Estimates from a network trained on simulations for materials that may not exist (not simulated directly)

Calculations on amorphous Ge36Se52Te12 with ML-r2SCAN+rVV10 (remark: a learned potential made the glass) yield a Young's modulus (Y) of 19.5 GPa.

Calculations on amorphous Zr41Si28Ti21Hf10 oxide with ML-r2SCAN+rVV10 (remark: a learned potential made the glass) yield a Young's modulus (Y) of 109 GPa.

With ML-r²SCAN, we obtain for amorphous Al57Ta43 (remark: a learned potential made the glass; the modulus is about 15% above a fully relaxed glass's) a Young's modulus (Y) of 153 GPa.

With ML-r²SCAN, we obtain for amorphous Fe27B32Co24Cr17 (remark: a learned potential made the glass; the modulus is about 15% above a fully relaxed glass's) a Young's modulus (Y) of 201 GPa.

Calculations on a-Te64Ta36 with ML-r2SCAN+rVV10 (remark: a learned potential made the glass) yield a Young's modulus (Y) of 37.0 GPa.

Calculations on amorphous Hf56Co44 oxide with ML-r2SCAN+rVV10 (remark: a learned potential made the glass) yield a Young's modulus (Y) of 131 GPa.

Calculations on a-S52Ti32As16 with ML-r2SCAN+rVV10 (remark: a learned potential made the glass) yield a Young's modulus (Y) of 56 GPa.

With ML-r2SCAN+rVV10, we obtain for a-Ta2O5-BaO-Nb2O5 (molar ratio 54:38.7:7.3) (remark: a learned potential made the glass) a Young's modulus (Y) of 69 GPa.